Machine-learning estimates for materials that may not exist:

With ML-r²SCAN+rVV10, we obtain for CuGa$_2$Se$_4$ [P4/nnc] a first-moment Debye temperature of 295 K. Calculations on ScMo2O7H [P2/c] with ML-r²SCAN yield a first-moment Debye temperature of 968 K. With ML-r²SCAN+rVV10, we obtain for antimony tetroxide [P2$_1$/c] a first-moment Debye temperature of 700 K. With ML-r²SCAN, we obtain for Ca$_2$Th$_7$O$_{16}$ [R-3] a first-moment Debye temperature of 562 K. Calculations on Ta5Si3 [I4/mcm] with ML-r²SCAN yield a first-moment Debye temperature of 422 K. Calculations on NaSHfN [Pnma] with ML-r²SCAN yield a first-moment Debye temperature of 506 K. With ML-r²SCAN, we obtain for Pb$_2$(BO$_3$)Br [P321] a first-moment Debye temperature of 680 K. With ML-r²SCAN+U, we obtain for TiAsO4 [Cm] a first-moment Debye temperature of 773 K. Calculations on MgCuGe [F-43m] with ML-r²SCAN yield a first-moment Debye temperature of 337 K. With ML-r²SCAN, we obtain for Li$_2$BeSiS$_4$ [P-1] a first-moment Debye temperature of 606 K. Calculations on Y5Co2O12 [P1] with ML-r²SCAN+U yield a first-moment Debye temperature of 686 K. With ML-r²SCAN+rVV10, we obtain for CrPSe$_3$Te [C2/m] a first-moment Debye temperature of 352 K. Calculations on RbCuO [I4/mmm] with ML-r²SCAN yield a first-moment Debye temperature of 418 K. Calculations on Mg$_3$MnB$_8$O$_{16}$ [P-4m2] with ML-r²SCAN+U yield a first-moment Debye temperature of 1205 K. Calculations on BaB$_2$Te$_4$ [Cccm] with ML-r²SCAN+rVV10 yield a first-moment Debye temperature of 395 K. Calculations on ZrC [P-62m] with ML-r²SCAN yield a first-moment Debye temperature of 719 K.